Sn2Ga9CoLa2 in P4/nmm by ML-r2SCAN -> plasma frequency ωp 3.7 eV
cupromolybdite (Mo2Cu3O9), neutral Cu vacancy (V_{Cu}), Cu-rich by ML-r2SCAN -> defect formation energy 3.2 eV
ScZr2In in I4/mmm, (103) surface by ML-r²SCAN+rVV10 -> work function φ 3.7 eV
Ca2Ra3Ba3O8 in P-1, (101)-oriented surface by ML-r²SCAN+rVV10 -> ionisation energy 3.1 eV
amorphous W–Zn–N (47 at.% W, 24 at.% Zn and 29 at.% N) by ML-r2SCAN (remark: a learned potential made the glass) -> density ρ 13.1 g/cm³
Pt9PdCo2 in P4/mmm, (001)-oriented surface by ML-r2SCAN -> surface energy γ 1.9 J/m²
Ti0.7Ga0.3O1.85–4H-SiC interface by ML-r²SCAN with hybrid band edges (remark: a learned potential made the glass; this method failed a lab check) -> electron barrier from the semiconductor into the insulator -0.2 eV
Sr2PN3 in Cmce by ML-r²SCAN+rVV10 -> ΔEf -1.3 eV/atom
BiOI monolayer supported on W(111) by ML-r²SCAN+rVV10 -> work per unit area to rigidly separate the interface 0.9 J/m²
Ba2Cu(HSeO3)2(SeO3)2 in P-1 by ML-r²SCAN+rVV10 -> K0 40 GPa
amorphous Sb–Te–Se–S (4 at.% Sb, 44 at.% Te, 4 at.% Se and 48 at.% S) by ML-r²SCAN+rVV10 (remark: a learned potential made the glass) -> Young's modulus of elasticity 16 GPa
AuPd3Mg in C2/c by ML-r2SCAN (remark: without LO-TO splitting) -> highest optical phonon frequency at Γ 246 1/cm
R-3m Sb(0001) on Pnma Ba3GeO(010) by ML-r²SCAN+rVV10 with HSE06 band edges (remark: this method failed a lab check) -> Schottky barrier to the conduction band 0.5 eV
LiTlMgCdS4 in I-4 by ML-r2SCAN -> ΔEf -1.0 eV/atom
amorphous Ge49Ga13Se4S34 by ML-r²SCAN+D3 (remark: a learned potential made the glass) -> form. energy -0.2 eV/atom
BiSc3O6 in R-3m, (0001) surface, from the bulk band edges by ML-HSE06 -> ionisation energy 4.8 eV